Machine-learning estimates, not calculations

## hafnium oxide (Pca2_1, orthorhombic), Mo_Hf-Sn_Hf associate
estimated HSE06 hybrid DFT results
remark: shallow levels aren't counted
(2-/3-) defect level above the top of the valence band: 4.81 eV